Machine-learning estimates, not calculations

{"compound": "Pnma Sr3SiO(100) on P42/mnm RuIn3(101)", "method": "estimated r²SCAN+rVV10", "work of interfacial separation [J/m^2]": 1.65}
{"compound": "Fm-3m Cu(111) on P-3m1 ZrS2(0001)", "method": "estimated r²SCAN+rVV10", "remark": "this method failed a lab check: work of separation", "work of interfacial separation [J/m^2]": 0.93}
{"compound": "Pm-3m ThTe(100) with a C2/m Ni3Sn4(001) overlayer", "method": "estimated r²SCAN+rVV10", "work of interfacial separation [J/m^2]": 3.19}
{"compound": "CaMoO4(001) with an Ir(001) overlayer", "method": "estimated r²SCAN+rVV10", "remark": "this method failed a lab check: a work of adhesion's change between two substrates", "work of separation (WoS) [J/m^2]": 1.18}
{"compound": "LaOCl(001) with a La(111) overlayer", "method": "estimated r²SCAN+rVV10", "remark": "this method failed a lab check: a work of adhesion's change between two substrates", "work of separation (WoS) [J/m^2]": 0.63}
{"compound": "P-62m CaAgAs(10-10) with a Cmce LaOS(110) overlayer", "method": "estimated r²SCAN+rVV10", "work of interfacial separation [J/m^2]": 1.43}
{"compound": "Fm-3m SrO(100) with a P4/nmm PrOI(001) overlayer", "method": "estimated r²SCAN+rVV10", "work of interfacial separation [J/m^2]": 0.2}
{"compound": "I4/m Ga2Te5(101) with a P4/mmm MnIr(110) overlayer", "method": "estimated r²SCAN+rVV10", "remark": "this method failed a lab check: work of separation", "work of interfacial separation [J/m^2]": 2.25}
{"compound": "Fm-3m SrS(100) with a P-6m2 MoP(10-10) overlayer", "method": "estimated r²SCAN+rVV10", "remark": "this method failed a lab check: work of separation", "work of interfacial separation [J/m^2]": 0.68}
{"compound": "F-43m InAs(110) with an I4/mmm VNi3(101) overlayer", "method": "estimated r²SCAN+rVV10", "remark": "this method failed a lab check: work of separation", "work of interfacial separation [J/m^2]": 3.13}
{"compound": "Fm-3m Co(111) on P42/mnm GeO2(100)", "method": "estimated r²SCAN+rVV10", "remark": "this method failed a lab check: work of separation", "work of interfacial separation [J/m^2]": 1.29}
{"compound": "C2/m Ga2O3(100) on Fm-3m KBr(100)", "method": "estimated r²SCAN+rVV10", "work of interfacial separation [J/m^2]": 0.31}
{"compound": "P6422 TaSi2(10-11) on I4/mmm Y2BiO2(101)", "method": "estimated r²SCAN+rVV10", "work of interfacial separation [J/m^2]": 1.55}
{"compound": "I4_1/a BaAu2O4(112) with a Pm-3m ScRh3(110) overlayer", "method": "estimated r²SCAN+rVV10", "remark": "this method failed a lab check: work of separation", "work of interfacial separation [J/m^2]": 4.19}
{"compound": "I4_1/a BaMoO4(112) with a Pm-3n Nb3Au(110) overlayer", "method": "estimated r²SCAN+rVV10", "remark": "this method failed a lab check: work of separation", "work of interfacial separation [J/m^2]": 2.05}
{"compound": "Pm-3m LaB6(111) with a P6/mmm TaB2(0001) overlayer", "method": "estimated r²SCAN+rVV10", "work of interfacial separation [J/m^2]": 4.46}
{"compound": "P4_2/mnm CrO2(101) with an Im-3m Cr(110) overlayer", "method": "estimated r²SCAN+rVV10", "work of interfacial separation [J/m^2]": 3.61}
{"compound": "P2_1/m Nb2Se3(10-1) with an I4/mcm Nb5Si3(100) overlayer", "method": "estimated r²SCAN+rVV10", "work of interfacial separation [J/m^2]": 1.89}
{"compound": "P2_1/c MoO2(100) with an I4/mmm TiGa3(101) overlayer", "method": "estimated r²SCAN+rVV10", "work of interfacial separation [J/m^2]": 2.32}
{"compound": "Im-3m Na(100) on P4/mmm TaRu(101)", "method": "estimated r²SCAN+rVV10", "work of interfacial separation [J/m^2]": 1.42}
{"compound": "P4/nmm LaCuOSe(101) with a P4/nmm BiOI(001) overlayer", "method": "estimated r²SCAN+rVV10", "work of interfacial separation [J/m^2]": 0.4}
{"compound": "Fm-3m RbCl(100) with a P4/nmm WO3(001) overlayer", "method": "estimated r²SCAN+rVV10", "work of interfacial separation [J/m^2]": 0.16}
{"compound": "P-3m1 Mg3Sb2(0001) with a Pm-3m AuZn(100) overlayer", "method": "estimated r²SCAN+rVV10", "remark": "this method failed a lab check: work of separation", "work of interfacial separation [J/m^2]": 1.49}
{"compound": "I-42m V3S(110) with an Im-3m Mo(110) overlayer", "method": "estimated r²SCAN+rVV10", "work of interfacial separation [J/m^2]": 4.07}